Predictions of a model fitted to DFT for real and hypothetical materials (not calculations):

1. TaFeRuW (space group Pnma): ML-DFT-r2SCAN interband part of Im ε(ω) at a photon energy of 1.5 eV 35.5
2. TiNb5Pt6 (space group Immm): ML-DFT-r2SCAN interband part of Im ε(ω) at a photon energy of 1.5 eV 43.0
3. Ti6NbAl3 (space group P21/m): ML-DFT-r2SCAN interband part of Im ε(ω) at a photon energy of 1.5 eV 30.7
4. Sc3Au3Si (space group Cmc21): ML-DFT-r2SCAN interband part of Im ε(ω) at a photon energy of 1.5 eV 21.5
5. MnPt4Zn3 (space group Pmma): ML-DFT-r2SCAN interband part of Im ε(ω) at a photon energy of 1.5 eV 27.6
6. Sn8Sc3Te4Se (space group R-3m): ML-r²SCAN+rVV10 interband part of Im ε(ω) at a photon energy of 1.5 eV 35.2
7. Ca3Pt3Cu (space group Cmcm): ML-DFT-r2SCAN interband part of Im ε(ω) at a photon energy of 1.5 eV 15.2
8. NbPd5Mn (space group P4/mmm): ML-DFT-r2SCAN interband part of Im ε(ω) at a photon energy of 1.5 eV 30.7
9. MnAlO4 (space group I41md): ML-r²SCAN+U interband part of Im ε(ω) at a photon energy of 1.5 eV 2.55
10. ErAl2Cr2Pt (space group Pnma): ML-DFT-r2SCAN interband part of Im ε(ω) at a photon energy of 1.5 eV 25.4
11. Fe3Rh3Sb (space group R-3m): ML-DFT-r2SCAN interband part of Im ε(ω) at a photon energy of 1.5 eV 28.4
12. GeTeSe (space group C2/m): ML-r²SCAN+rVV10 interband part of Im ε(ω) at a photon energy of 1.5 eV 4.26